The following values are all machine-learning estimates of the named functional's results, rather than calculations or measurements. Some random noise has been added.

Result for an extra sodium atom on the monolayer adjacent to the selenium-on-S substitution in single-layer WS₂, ML-HSE06 hybrid DFT level, pair dissociation energy (energy needed to split the neutral pair into isolated neutral defects): 0.91 eV.
For interstitial Cl next to interstitial Zr in wurtzite AlN (P63mc), ML-HSE06 hybrid DFT gives the E_bind (neutral pair from neutral constituents, positive means attraction) as 4.7 eV.
We report the ML-HSE06 hybrid DFT pairing energy for neutral defects (energy released on pairing) for a complex of Mn at an interstitial site and Zr at an interstitial site in rutile GeO<sub>2</sub> as about 0.2 eV.
Density functional theory with ML-HSE06 hybrid DFT puts the binding energy of the complex for neutral defects (energy cost of separating the pair) for substitutional bismuth on the indium site next to substitutional tellurium on the oxygen site in bixbyite indium sesquioxide (Ia-3) at 0.2 eV.
With the ML-HSE06 hybrid DFT functional, the binding energy Eb (neutral pair from neutral constituents, positive if bound) for the complex formed by vanadium at the Al position and Y at the Al position in wurtzite aluminum nitride works out to 0.91 eV.
Estimated complex binding energy (positive means attraction) for neutral defects for the Cu–Ti complex (Cu_i–Ti_i) in GaN (ML-HSE06 hybrid DFT): about 1.0 eV.
For a Hfᵢ-Bi(Ga) pair in CuAu-type InGaAs₂ (chemically ordered alloy), the binding energy of the complex (neutral defects, positive means attraction) expected from ML-HSE06 hybrid DFT is 0.9 eV.
Applied to Au on Hf's site next to interstitial Nb in HfO2 (Pca21), ML-HSE06 hybrid DFT gives the binding energy of the complex (neutral defects, > 0 is attractive) as 6.7 eV.
Checked the ML-HSE06 hybrid DFT binding energy of the complex for neutral defects (isolated defects minus complex) for Al at the B position complexed with vanadium at the B position in hexagonal boron nitride and got 1.3 eV.
Entry for a Hf_i-Ge_Si pair in 3C-SiC (F-43m, #216): ML-HSE06 hybrid DFT binding energy E_b for neutral pair from neutral constituents (isolated defects minus complex) = 1.0 eV.
With ML-HSE06 hybrid DFT, the pairing energy (energy cost of separating the pair) for neutral defects for a scandium–scandium defect pair (Scᵢ–Scᵢ) in wurtzite ZnO (P6₃mc) is 0.0 eV.
For the Ag-Pd pair (Ag<sub>In</sub>–Pd<sub>In</sub>) in bixbyite In<sub>2</sub>O<sub>3</sub> (Ia-3), ML-HSE06 hybrid DFT gives the pair binding energy (positive if bound) for neutral defects as -0.2 eV.
We consider one copper atom in place of a host W atom and a single ruthenium adatom on neighbouring sites in single-layer WS₂, for which the ML-HSE06 hybrid DFT pair binding energy (energy of the isolated neutral defects minus that of the neutral pair) is 4.1 eV.
Turning to substitutional O on the S site complexed with a S self-interstitial in molybdenite (molybdenum(IV) sulfide) (P6$_{3}$/mmc), the ML-HSE06 hybrid DFT binding energy (positive if they attract) (between neutral defects) amounts to 0.69 eV.
At the ML-HSE06 hybrid DFT level, the E_bind (neutral pair from neutral constituents, isolated defects minus complex) for the Sb-vacancy pair (SbSi–VSi) in 4H-SiC is 2.8 eV.
Entry for Cl on O's site next to In on Cu's site in Cu2O (Pn-3m): ML-HSE06 hybrid DFT pairing energy (energy cost of separating the pair) for neutral defects = 0.9 eV.
Result for a defect pair of S substituting for Se and a Zn vacancy defect (S_Se–Vac_Zn) in cubic ZnSe, ML-HSE06 hybrid DFT level, pairing energy for neutral defects (> 0 is attractive): 0.5 eV.
Within the ML-HSE06 hybrid DFT approximation, the binding energy (positive if they attract) (between neutral defects) for Fe on the Al site next to F on the As site (Fe_{Al}–F_{As}) in zinc-blende aluminum arsenide takes the value 0.1 eV.
